Output of a DFT surrogate for possibly hypothetical materials:

compound; symmetry; theory; result
IrPtRh2; P4/mmm; ML-DFT-r2SCAN; shear modulus 161 GPa
C19H12N2O2; C2221; ML-DFT-HSE06; high-frequency dielectric constant ε∞ 3.04